Properties predicted by machine learning for real and hypothetical materials (not calculations):

Calculations on SrCrAgSnPd9 (P-6m2) with ML-r2SCAN yield an optical reflectivity R at 550 nm of 55.7 %.
Calculations on TiMn2FePt4 (Pmma) with ML-r2SCAN yield a predicted energy gap including spin-orbit interaction of 0.00 eV.